Calculated results with some random noise added

Within approximate HSE06, P on N's site next to interstitial F in wurtzite GaN (P63mc) is found to have a distance of the +3/+1 level below the conduction band of 2.28 eV.
The Ti-on-Hf substitution with one Lu atom in place of a host Hf atom as its nearest neighbour in monoclinic HfO2 (P21/c) was studied in approximate HSE06, where its transition level below conduction band (+1/0) equals 5.35 eV.
N substituting for C and a single Ti atom replacing Si on neighbouring sites in 4H-SiC was studied in approximate HSE06, where its +1/0 level below the conduction band minimum equals 0.64 eV.